ML-DFT (r2SCAN) predicts that rubidium nickel rhodium sulfide (Rb$_{2}$NiRh$_{2}$S$_{5}$) (#227) has a phonon contribution to the Helmholtz free energy (T = 200 K) of 18.5 meV/atom.
ML-r2SCAN+U gives Cu1 Ge2 O6 Zn1 (#15) a phonon contribution to the Helmholtz free energy (T = 200 K) of 59.5 meV/atom.
ML-r2SCAN+U gives Au2ZrTiO5 (R-3m) a phonon contribution to the Helmholtz free energy (T = 200 K) of 38.7 meV/atom.
ML-DFT (r2SCAN) predicts that Be1 O5 Te2 (#60) has a phonon contribution to the Helmholtz free energy (T = 200 K) of 60.8 meV/atom.
ML-r2SCAN+rVV10 predicts that AlAsTe (Pnma) has a phonon contribution to the Helmholtz free energy (T = 200 K) of 7.4 meV/atom.
ML-DFT (r2SCAN) gives potassium samarium oxide (KSmO$_{2}$) (#166) a phonon contribution to the Helmholtz free energy (T = 200 K) of 28.9 meV/atom.
ML-DFT (r2SCAN) predicts that vanadium antimonide (VSb$_{3}$) (#139) has a phonon contribution to the Helmholtz free energy (T = 200 K) of -4.8 meV/atom.
ML-r2SCAN+U predicts that Ca4Ti4Te11 (R-3m) has a phonon contribution to the Helmholtz free energy (T = 200 K) of -9.2 meV/atom.
ML-DFT (r2SCAN) predicts that H2 O5 Zr2 (#14) has a phonon contribution to the Helmholtz free energy (T = 200 K) of 114.5 meV/atom.
ML-r2SCAN+rVV10 predicts that magnesium indium sulfide (Mg$_{3}$In$_{2}$S$_{6}$) (#139) has a phonon contribution to the Helmholtz free energy (T = 200 K) of 19.7 meV/atom.
ML-DFT (r2SCAN) gives lithium yttrium bismuth sulfide (Li$_{3}$YBi$_{2}$S$_{6}$) (#2) a phonon contribution to the Helmholtz free energy (T = 200 K) of 9.5 meV/atom.
ML-r2SCAN+rVV10 predicts that Cs2HgCl4 (P21212) has a phonon contribution to the Helmholtz free energy (T = 200 K) of -28.1 meV/atom.
ML-DFT (r2SCAN) gives potassium zinc yttrium sulfide (KZnYS$_{3}$) (#14) a phonon contribution to the Helmholtz free energy (T = 200 K) of 11.0 meV/atom.
ML-r2SCAN+rVV10 predicts that Ca3Pb4S7 (R3) has a phonon contribution to the Helmholtz free energy (T = 200 K) of -2.9 meV/atom.
ML-DFT (r2SCAN) predicts that calcium beryllium sulfide (CaBeS$_{2}$) (#8) has a phonon contribution to the Helmholtz free energy (T = 200 K) of 39.0 meV/atom.
ML-DFT (r2SCAN) predicts that Ba8 O13 P2 Pd2 Y2 (#148) has a phonon contribution to the Helmholtz free energy (T = 200 K) of 30.1 meV/atom.
ML-DFT (r2SCAN) gives LiF (Fm-3m) a phonon contribution to the Helmholtz free energy (T = 200 K) of 55.1 meV/atom.
ML-DFT (r2SCAN) predicts that Sc2O2Te (I4/mmm) has a phonon contribution to the Helmholtz free energy (T = 200 K) of 38.0 meV/atom.
ML-r2SCAN+rVV10 predicts that barium strontium zinc arsenide (BaSrZnAs$_{2}$) (#36) has a phonon contribution to the Helmholtz free energy (T = 200 K) of -9.6 meV/atom.
ML-r2SCAN+rVV10 gives Cs2SeI6 (Fm-3m) a phonon contribution to the Helmholtz free energy (T = 200 K) of -42.0 meV/atom.
ML-DFT (r2SCAN) predicts that Sb2O5 (Pbam) has a phonon contribution to the Helmholtz free energy (T = 200 K) of 67.1 meV/atom.
ML-DFT (r2SCAN) gives Ba2Mg3O5 (Cmcm) a phonon contribution to the Helmholtz free energy (T = 200 K) of 44.1 meV/atom.
ML-r2SCAN+rVV10 predicts that Ag1 In3 Sb2 Te2 (#115) has a phonon contribution to the Helmholtz free energy (T = 200 K) of -20.6 meV/atom.
ML-DFT (r2SCAN) predicts that Ba8 Ge3 Se6 Sn1 (#11) has a phonon contribution to the Helmholtz free energy (T = 200 K) of -21.0 meV/atom.